a-Si22Sb29Te49 by ML-HSE (remark: a learned potential made the glass) -> estimated gap without tail states 1.45 eV
amorphous 55SiO2·45MgO by ML-r²SCAN (remark: a learned potential made the glass) -> estimated band gap (tail states included) 4.30 eV
a-Ge20Te25S55 by ML-r²SCAN+D3 (remark: a learned potential made the glass) -> estimated gap without tail states 1.62 eV
a-Ta0.55Si0.45O1.385N0.593 by ML-HSE (remark: a learned potential made the glass) -> estimated band gap (tail states included) 3.29 eV
a-La0.76Si0.24O1.042N0.385 by ML-r²SCAN (remark: a learned potential made the glass) -> estimated band gap (tail states included) 2.84 eV
a-Ge17As22S61 by ML-HSE (remark: a learned potential made the glass) -> estimated gap without tail states 2.90 eV
a-Ga12Ge13Se62S13 by ML-HSE (remark: a learned potential made the glass) -> estimated gap without tail states 2.13 eV
amorphous As14Sb23S57Se6 by ML-r²SCAN+D3 (remark: a learned potential made the glass) -> estimated gap without tail states 1.72 eV
a-Al0.69Si0.31O1.245N0.273 by ML-HSE (remark: a learned potential made the glass) -> estimated band gap (tail states included) 4.47 eV
a-Si0.71Sc0.29O1.15N0.47 by ML-r²SCAN (remark: a learned potential made the glass) -> estimated band gap (tail states included) 3.23 eV
a-Al0.45Si0.42Sr0.13O1.455N0.127 by ML-HSE (remark: a learned potential made the glass) -> estimated band gap (tail states included) 4.76 eV
amorphous As57Sr31Mg12 oxynitride with 10% N by ML-r²SCAN (remark: a learned potential made the glass) -> estimated band gap (tail states included) 3.12 eV